Calculated results with some random noise added

The F interstitial in Pt (fcc) was studied in approximate r2SCAN, where its kinetic barrier to long-range diffusion (in all three dimensions) equals 0.91 eV.
Within approximate HSE06, interstitial N beside a Si_Ga substitution in wurtzite GaN (P63mc) is found to have a binding energy (Fermi level at mid-gap) of -0.35 eV.
Within approximate HSE06, the Si_Sb-V_Ga pair in zinc-blende GaSb (F-43m) (remark: Si_Sb–v_Ga can rearrange into a lower defect) is found to have a binding energy of the -1 complex of 0.03 eV.
Within approximate HSE06, a complex of the Mg_Ga substitutional defect and Mg on the Ga sublattice at nearest-neighbour separation in zinc-blende GaP (F-43m) is found to have a binding energy (positive if they attract) (between neutral defects) of 0.12 eV.
Vanadium migration by the interstitial mechanism in BAs (F-43m) (zinc-blende, charge 0, unpaired electrons: 1) was studied in approximate DFT (r2SCAN) (remark: If the spin changes on the way, to 3 unpaired electrons, the barrier in r2SCAN could be as low as 2.75 eV; If the spin changes on the way, to 3 unpaired electrons, the barrier in HSE06 could be as low as 2.60 eV), where its migration barrier in all three dimensions equals 2.69 eV.
Within approximate HSE06, carbon on the oxygen site paired with carbon on the oxygen site in Hf0.5Zr0.5O2 in hafnia's polar orthorhombic form, with Hf and Zr in alternate (001) planes (remark: the host may rearrange around C_O–C_O(+8); C_O–C_O(+8) may not be converged; the host may rearrange around C_O(+6); C_O(+6) may not be converged; a level of C_O–C_O may be missing) is found to have a pair binding energy for a Fermi level at the host's own trapped hole's level of -8.78 eV.
The +3 state of Au_int in SnO2 (rutile) was studied in approximate HSE06, where its hopping barrier for long-range diffusion (along [0 0 1]) equals 1.2 eV.
In on Hf's site in HfO2 (Pca21) was studied in approximate HSE06, where its transition level above valence band (0/-1) equals 0.45 eV.